| Crystal | Symmetry | Case | Method | Energy of formation [eV] |
|---|---|---|---|---|
| K2CAsPO7 | P21/m | neutral oxygen vacancy (VO), O-rich conditions | ML-r2SCAN | 3.06 |
| Ca3Zn2CdHg6Se12 | R3m | neutral selenium vacancy (VSe), Se-rich conditions | ML-r2SCAN+rVV10 | 1.31 |
| Ti4VSi3 | P-31m | neutral vanadium vacancy (Vac_V), V-rich conditions | ML-r2SCAN | 2.52 |
| kiddcreekite Cu6SnWS8 | - | neutral tungsten vacancy (VW), W-rich conditions | ML-r2SCAN | 4.44 |
| Rb2ZnSnS4 | I-4 | neutral sulfur vacancy (VS), S-rich conditions | ML-r2SCAN | 1.74 |
| La2PtCu3 | Imm2 | neutral platinum vacancy (VPt), Pt-rich conditions | ML-r2SCAN | 2.37 |
| CuIr2 | Immm | neutral copper vacancy (VCu), Cu-rich conditions | ML-r2SCAN | 1.43 |
| beta-Eu2SiO4 | - | neutral europium vacancy (VEu), Eu-rich conditions | ML-r2SCAN | 2.82 |